Estimates only: a machine-learned model predicted what each named method would give, and no value below is a calculation or measurement. Some random noise has been added.

With estimated HSE06, the binding energy for Mn at an interstitial site next to Zr occupying one Ge site in rutile GeO2 (remark: all defects neutral) is about 0.9 eV.
For the P-on-Te substitution paired with Li at an interstitial site at nearest-neighbour distance in CdTe (F-43m), the neutral complex binding energy at the estimated HSE06 level of theory is 1.4 eV.
If you need the binding energy (neutral pair relative to its separate neutral parts, positive if bound) for GaAs containing an extra Ru atom between lattice sites and the C-on-As substitution as nearest neighbours, estimated HSE06 gives 1.3 eV.
The estimated HSE06 functional places the pair dissociation energy (energy needed to split the neutral pair into isolated neutral defects) for Cr at an interstitial site and the Bi_O substitutional defect in adjacent positions in the hexagonal La2O3 lattice at 3.6 eV.
The binding energy (neutral pair relative to its separate neutral parts, positive if bound) for an extra F atom between lattice sites and Pt at an interstitial site side by side in Cu2O, according to estimated HSE06, is 2.08 eV.
As for a complex of interstitial Mo and an interstitial Cl atom at nearest-neighbour separation in CaF2, the pair binding energy (neutral charge states, negative if unbound) with estimated HSE06 comes out at about 7.4 eV.
Within the estimated HSE06 approximation, the pair dissociation energy (energy needed to split the neutral pair into isolated neutral defects) for S at a site normally held by P directly beside one Cu atom in place of a host Ga atom in GaP takes the value 2.1 eV.
Applied to the B vacancy with Sb on the N sublattice as its nearest neighbour in bulk hexagonal BN, estimated HSE06 gives the binding energy (neutral pair relative to its separate neutral parts, positive if bound) as 7.2 eV.
Based on estimated HSE06, the complex binding energy (sum of the two neutral formation energies minus that of the neutral pair) for a pair of adjacent defects in hafnon, HfSiO4 comprising substitutional Ni on the Hf site and interstitial S is estimated at 3.9 eV.
This section concerns Bi substituting for O and the Sb_O substitutional defect in adjacent positions in the tetragonal SrTiO3 lattice, whose neutral binding energy (referenced to the two isolated neutral defects, positive if pairing is favoured) in estimated HSE06 is 1.8 eV.
According to estimated HSE06, the defect-defect binding energy for the first-neighbour pair formed by the Cl-on-P substitution and an extra Cl atom between lattice sites in zinc-blende GaP (remark: all defects neutral) equals 2.8 eV.
For Al substituting for Ga and Zr on the Ga sublattice side by side in GaN (P63mc), the neutral-state binding energy at the estimated HSE06 level of theory is 0.7 eV.
The estimated HSE06 data give the binding energy (separated minus paired, all defects neutral) for BeO containing As occupying one O site and interstitial vanadium as nearest neighbours as 6.39 eV.
